These calculated values have been blurred a little, so none is exact

| crystal | symmetry | system | method | remark | result |
|---|---|---|---|---|---|
| β-Ga2O3 | - | C_O substitutional defect directly beside Fe on the Ga sublattice | approximate HSE06 | - | (+3/+1) level measured from the valence band maximum 2.27 eV |
| wurtzite AlN | - | C substituting for N as a nearest neighbour of substitutional Be on the Al site | approximate HSE06 | Be_Al–C_N(+6) can rearrange into a lower defect; Be_Al–C_N(+6) may not be converged; C_N(+5) may not be converged | binding energy (positive if they attract) (Be_Al(0) + C_N(+5) + h⁺ → Be_Al–C_N(+6)) 4.32 eV |
| bixbyite In2O3 | Ia-3 | W on the In site next to Zn substituting for In | approximate HSE06 | - | complex binding energy, W_In(+3) + Zn_In(-1) → W_In–Zn_In(+2) 1.38 eV |
| wurtzite GaN | - | mobile interstitial Na [+1] | approximate r2SCAN | - | migration energy (along [0 0 1]) 2.45 eV |
| HfZrO4 | Pc | complex of the Ti-on-Hf substitution and the C-on-O substitution at nearest-neighbour separation, an ordered alloy | approximate HSE06 | the host may rearrange around C_O–Ti_Hf(+4) | position of the +4/+2 level above the VBM 2.32 eV |
| c-BN | - | Mg at a B site | approximate HSE06 | - | 0/-1 level, VBM-referenced 0.51 eV |
| 2H-WS2 | P63/mmc | single W vacancy as a nearest neighbour of Mo substituting for W | approximate HSE06 | Mo_W–v_W(-3) may not be converged | transition level below conduction band (-2/-3) 0.12 eV |
| C | Fd-3m | Ge on C's site next to a vacancy of C | approximate HSE06 | - | stabilization energy of the pair in Ge_C(0) + v_C(-2) → Ge_C–v_C(-2) 7.95 eV |
| monoclinic HfO2 | - | Lu on Hf's site next to W on Hf's site | approximate HSE06 | - | energy of the +1/0 transition below the conduction band bottom 2.63 eV |
| InGaZnO4 | P2/m | Zn occupying one Ga site and one W atom in place of a host In atom on neighbouring sites, an ordered alloy | approximate HSE06 | - | binding energy of the complex formed via W_In(+1) + Zn_Ga(-1) → W_In–Zn_Ga(0) 0.1 eV |
| β-Si3N4 | - | carbon at a nitrogen site beside a B_Si substitution | approximate HSE06 | - | neutral-state association energy 1.04 eV |
| InP | - | Fe_In + V_In complex in the -3 charge state, zinc-blende, unpaired electrons: 5 | approximate r2SCAN | - | migration enthalpy (in all three dimensions) 1.6 eV |